ML-r2SCAN+rVV10 and r2SCAN predicts that K2Pt(OH)6 (P-3) has a polaron-renormalised hole mass of 15.3 m_e.
ML-r2SCAN meta-GGA gives ZnGa2Se2S2 (C2) a polaron-renormalised hole mass of 0.71 m_e.
ML-r2SCAN+rVV10 and r2SCAN gives KSmSi6Ge4Te19 (P4bm) a polaron-renormalised hole mass of 1.27 m_e.
ML-r2SCAN meta-GGA predicts that MgZn2Cd2S5 (I-42d) has a polaron-renormalised hole mass of 1.17 m_e.
ML-r2SCAN meta-GGA gives Cu2ZnCaS4 (Pmn21) a polaron-renormalised hole mass of 1.83 m_e.
ML-r2SCAN meta-GGA predicts that AgPS (Pnma) has a polaron-renormalised hole mass of 0.64 m_e.
ML-r2SCAN+rVV10 and r2SCAN gives LaScIrO6 (P-1) a polaron-renormalised hole mass of 6.0 m_e.
ML-r2SCAN+rVV10 and r2SCAN predicts that BeHg3S4 (P-43m) has a polaron-renormalised hole mass of 0.92 m_e.
ML-r2SCAN+rVV10 and r2SCAN predicts that La2Sc2AgBiS8 (P2_1) has a polaron-renormalised hole mass of 1.35 m_e.
ML-r2SCAN meta-GGA gives MgCd3Se4 (P-43m) a polaron-renormalised hole mass of 1.16 m_e.
ML-r2SCAN meta-GGA predicts that Th2Al4Hg2Te8S5 (Pmn2_1) has a polaron-renormalised hole mass of 1.06 m_e.
ML-r2SCAN meta-GGA predicts that GaHfSbO6 (P4_2nm) has a polaron-renormalised hole mass of 3.45 m_e.
ML-r2SCAN+rVV10 and r2SCAN gives PtSnS4 (C2/m) a polaron-renormalised hole mass of 0.94 m_e.
ML-r2SCAN meta-GGA predicts that Al5As3Pd3S9 (P-1) has a polaron-renormalised hole mass of 1.90 m_e.
ML-r2SCAN meta-GGA predicts that Sr3Ta2Ni2O10 (C2/c) has a polaron-renormalised hole mass of 6.2 m_e.
ML-r2SCAN+rVV10 and r2SCAN gives GeSe (C2) a polaron-renormalised hole mass of 0.53 m_e.
ML-r2SCAN meta-GGA gives Li2SiP2 (I-42d) a polaron-renormalised hole mass of 0.56 m_e.
ML-r2SCAN+rVV10 and r2SCAN predicts that Al2Si2SbP3 (C2) has a polaron-renormalised hole mass of 0.38 m_e.
ML-r2SCAN meta-GGA predicts that LaBP2 (P-1) has a polaron-renormalised hole mass of 0.96 m_e.
ML-r2SCAN+rVV10 and r2SCAN predicts that KLaGeSe4 (P2_1) has a polaron-renormalised hole mass of 1.60 m_e.
ML-r2SCAN meta-GGA predicts that Ti3N4 (P6_3/m) has a polaron-renormalised hole mass of 0.94 m_e.
ML-r2SCAN+rVV10 and r2SCAN predicts that SrLaCuS3 (Pnma) has a polaron-renormalised hole mass of 2.01 m_e.
ML-r2SCAN meta-GGA gives LiP4N7 (Pnma) a polaron-renormalised hole mass of 4.1 m_e.
ML-r2SCAN meta-GGA predicts that CuGeSN (P1) has a polaron-renormalised hole mass of 0.99 m_e.